# ML estimates for real and hypothetical materials

Calculations on MgGaAlTeSe3 in P1, triclinic (at 300 K) with ML-r²SCAN+rVV10 yield a κL (isotopically pure) of 6.7 W m-1 K-1.
Calculations on FeDy2O4 in I41/amd (at 300 K) with ML-r²SCAN+U yield a κL (isotopically pure) of 5.6 W m-1 K-1.
Calculations on Sr6Cr2Sb3PO18 in Fm-3m (at 300 K) with ML-r²SCAN+U yield a κL (isotopically pure) of 4.3 W m-1 K-1.
Calculations on TlYTe2 in R-3m with ML-r²SCAN+rVV10 yield a mean κ_lat at 300 K with no phonon–isotope scattering (r2SCAN phonon BTE) of 1.35 W m-1 K-1.
Calculations on SrLaCrSnO6 in Pc, monoclinic (at 300 K) with ML-r²SCAN+U yield a κL (isotopically pure) of 4.6 W m-1 K-1.
Calculations on RaCaZnP2 in Cmc21 (at 300 K) with ML-r²SCAN+rVV10 yield a κL (isotopically pure) of 2.32 W m-1 K-1.
With ML-r²SCAN+rVV10, we obtain for K3PaGe4Te7S2 in C2/m, monoclinic (at 300 K) a κL (isotopically pure) of 0.51 W m-1 K-1.
With ML-r2SCAN meta-GGA, we obtain for Tl2BaCr2O8 in P2221 (temperature: 300) a mean κ_lat at 300 K with no phonon–isotope scattering (r2SCAN phonon BTE) of 0.49 W m-1 K-1.
With ML-r²SCAN+U, we obtain for Sr16Cu7FeO28 in P1, triclinic (at 300 K) a κL (isotopically pure) of 3.3 W m-1 K-1.
With ML-r2SCAN meta-GGA, we obtain for Dy2Y2Bi2S9 in Cc (temperature: 300) a mean κ_lat at 300 K with no phonon–isotope scattering (r2SCAN phonon BTE) of 1.05 W m-1 K-1.
With ML-r2SCAN meta-GGA, we obtain for Na2Si4O9 in C2/m a mean κ_lat at 300 K with no phonon–isotope scattering (r2SCAN phonon BTE) of 2.43 W m-1 K-1.
With ML-r2SCAN meta-GGA, we obtain for ordered AgGaTe0.5S1.5 in Cm, monoclinic a mean κ_lat at 300 K with no phonon–isotope scattering (r2SCAN phonon BTE) of 0.76 W m-1 K-1.
With ML-r²SCAN+rVV10, we obtain for PbSrTe2 in Pm a mean κ_lat at 300 K with no phonon–isotope scattering (r2SCAN phonon BTE) of 1.75 W m-1 K-1.
With ML-r²SCAN+rVV10, we obtain for Ca3HgO4 in Pmn21, orthorhombic a mean κ_lat at 300 K with no phonon–isotope scattering (r2SCAN phonon BTE) of 6.1 W m-1 K-1.
Calculations on Zn4In2Ag2SeS7 in C2/c with ML-r2SCAN meta-GGA yield a mean κ_lat at 300 K with no phonon–isotope scattering (r2SCAN phonon BTE) of 1.86 W m-1 K-1.
With ML-r²SCAN+rVV10, we obtain for K8Sr13Ti2P14 in P21/c, monoclinic (temperature: 300) a mean κ_lat at 300 K with no phonon–isotope scattering (r2SCAN phonon BTE) of 0.85 W m-1 K-1.
Calculations on TiSnF6 in C2/m, monoclinic (at 300 K) with ML-r²SCAN+rVV10 yield a κL (isotopically pure) of 1.06 W m-1 K-1.
Calculations on Ca2HfSc2Al2O10 in P3m1 (at 300 K) with ML-r2SCAN meta-GGA yield a κL (isotopically pure) of 5.6 W m-1 K-1.
Calculations on MgBe2S3 in Cmc21, orthorhombic (temperature: 300) with ML-r²SCAN+rVV10 yield a mean κ_lat at 300 K with no phonon–isotope scattering (r2SCAN phonon BTE) of 25.3 W m-1 K-1.
Calculations on CrTiSbO6 in P-31c, trigonal (at 300 K) with ML-r2SCAN meta-GGA yield a κL (isotopically pure) of 15.7 W m-1 K-1.
With ML-r2SCAN meta-GGA, we obtain for La2Sn2O7 in Fd-3m (at 300 K) a κL (isotopically pure) of 7.1 W m-1 K-1.
With ML-r²SCAN+rVV10, we obtain for ZnGa2Se4 in C2 (at 300 K) a κL (isotopically pure) of 8.7 W m-1 K-1.
With ML-r²SCAN+rVV10, we obtain for BS in P63/mmc, hexagonal a mean κ_lat at 300 K with no phonon–isotope scattering (r2SCAN phonon BTE) of 188 W m-1 K-1.
Calculations on Mn2Al4In4Te2S9 in P1, triclinic (at 300 K) with ML-r2SCAN meta-GGA yield a κL (isotopically pure) of 2.26 W m-1 K-1.